Learned estimates of DFT results for real and hypothetical materials (not first-principles results):

We ran ML-r2SCAN with HSE06's shift on melt-quenched amorphous 61.6ZrO2-16.3B2O3-22.1SiO2 (mol%) (remark: a learned potential made the glass; this method failed a lab check) and found that its estimated Tauc bandgap E_g is 5.4 eV. When melt-quenched amorphous Al0.53Hf0.32Si0.15O0.694N0.694 is calculated with ML-r2SCAN with HSE06's shift (remark: a learned potential made the glass; this method failed a lab check), the estimated Tauc bandgap E_g is 4.0 eV. When melt-quenched amorphous 41.4K2O-49.6SiO2-6Na2O-3B2O3 (mol%) is calculated with ML-r2SCAN with HSE06's shift (remark: a learned potential made the glass; this method failed a lab check), the estimated Tauc bandgap E_g is 4.9 eV. When melt-quenched amorphous 93HfO2-7Ga2O3 (mol%) is calculated with ML-r2SCAN with HSE06's shift (remark: a learned potential made the glass; this method failed a lab check), the estimated Tauc bandgap E_g is 5.4 eV. We ran ML-r2SCAN with HSE06's shift on melt-quenched amorphous 42SrO-38HfO2-20ZrO2 (mol%) (remark: a learned potential made the glass; this method failed a lab check) and found that its estimated Tauc bandgap E_g is 5.4 eV. When melt-quenched amorphous 55.6ZrO2-26HfO2-11.2La2O3-7.1Nb2O5 (mol%) is calculated with ML-r2SCAN with HSE06's shift (remark: a learned potential made the glass; this method failed a lab check), the estimated Tauc bandgap E_g is 4.7 eV. When amorphous Ge40Co36P12Se12 oxide is calculated with ML-r2SCAN with HSE06's shift (remark: a learned potential made the glass; this method failed a lab check), the estimated Tauc bandgap E_g is 4.4 eV. When melt-quenched amorphous Zr44Sb11S23Te22 is calculated with ML-r2SCAN with HSE06's shift (remark: a learned potential made the glass; this method failed a lab check), the estimated Tauc bandgap E_g is 1.9 eV. We ran ML-r2SCAN with HSE06's shift on melt-quenched amorphous Ge35As30Sb5S30 (remark: a learned potential made the glass; this method failed a lab check) and found that its estimated Tauc bandgap E_g is 0.7 eV. When melt-quenched amorphous Si0.85Zr0.15O1.381N0.413 is calculated with ML-r2SCAN with HSE06's shift (remark: a learned potential made the glass; this method failed a lab check), the estimated Tauc bandgap E_g is 4.4 eV. When melt-quenched amorphous 78SnO2-16ZnO-6GeO2 (mol%) is calculated with ML-r2SCAN with HSE06's shift (remark: a learned potential made the glass; this method failed a lab check), the estimated Tauc bandgap E_g is 2.2 eV. When a-Sb31Sr69 is calculated with ML-r2SCAN with HSE06's shift (remark: a learned potential made the glass; this method failed a lab check), the estimated Tauc bandgap E_g is 1.8 eV.